A fitted model's guesses for possibly hypothetical materials (not simulated directly)

ML-r2SCAN+rVV10 with HSE06 band edges gives the YOF(0001) (R3̄m)/GaP(110) (F4̄3m) interface an E_v(film) - E_v(substrate) of -2.9 eV.